Surrogate-model predictions for possibly hypothetical materials.

Zr7W8N (Amm2, no. 38) by ML-r2SCAN → imaginary part of the interband dielectric function at 2 eV 26
C10H8F2Cu2As2 (P21/c, no. 14) by ML-r²SCAN+rVV10 → elastic stiffness C11 32 GPa
InCd3Sb2Br3 (Pbcm) by ML-r²SCAN with spin–orbit coupling → valence-band spin splitting 0.0 meV
Mg2Ag12Ga7 (P-3) by ML-r2SCAN → imaginary part of the interband dielectric function at 1.25 eV 37
Cu2BeSiS4 (P-42m) by ML-r²SCAN+rVV10 → saturation magnetisation μ_0M_s 0.00 T
TaRuCu2 (Pnma, no. 62) by ML-r2SCAN → minimum plasma energy ħω_p 2.5 eV
CaAuIn5 (P4/mmm) by ML-r2SCAN → mean atomic volume 25 Å^3/atom
Yb2Sc3Zn2Ga2Ag4 (Immm) by ML-r2SCAN → R(450 nm) 50 %
ZrCr (P4/nmm, no. 129) by ML-r2SCAN → average imaginary part of the interband relative permittivity (800–2500 nm) 39
ScTa2N3 (Immm, no. 71) by ML-r2SCAN → longitudinal wave speed cL 6.9 km s⁻¹
P3OF11 (Pmna) by ML-r²SCAN+U+rVV10 → me* (DOS) 1.0 m₀
CTaGa6 (P4/mmm) by ML-r2SCAN → imaginary part of the interband dielectric function at 0.75 eV 20
Tb8AlGa3Bi4S24 (P1) by ML-r²SCAN+rVV10 and r²SCAN → summed IR intensity ΣI_IR 12720 km/mol
Sn3SeCl4F6 (P-1, no. 2) by ML-r²SCAN+rVV10 shifted to the HSE06 gap → threshold energy for direct absorption of 10 per micrometer 4.2 eV
Mn2TiO5 (C2/c, no. 15) by ML-r²SCAN+U and HSE06 → highest polar longitudinal optical phonon frequency 820 cm^-1
Li2Al5Ag3Hg10S20 (P1, no. 1) by ML-r2SCAN → maximum shear piezoelectric coefficient d 26 pC/N
KSbP2O8 (P-3, no. 147) by ML-r²SCAN shifted to the HSE06 gap → threshold energy for direct absorption of 10 per micrometer 6.0 eV
Zr26AlZn15In3 (Immm, no. 71) by ML-r2SCAN → electronic density of states N(EF) with SO coupling 0.7 per eV per atom
Li18AcZnAsO13 (P4/nmm, no. 129) by ML-r2SCAN → ab-plane hole mass 6 m₀
La6HfO12 (R-3) by ML-r2SCAN → product of resistivity and electron mean free path along the most favourable axis 74 ×10⁻¹⁶ Ω m²
B2AsP (P3m1, no. 156) by ML-r²SCAN+rVV10 shifted to the HSE06 gap → refractive index at 589 nm 3.1
La2InSbAs (P21/m, no. 11) by ML-r²SCAN+rVV10 → DFT+SOC formation energy -1.2 eV/atom
Sc3Sb4 (P4/nmm, no. 129) by ML-r2SCAN → longitudinal wave speed cL 4.3 km s⁻¹
LaAs3O9 (Pnma), at 300 K by ML-r2SCAN → volumetric heat capacity at constant volume 2.2 MJ/(m³ K)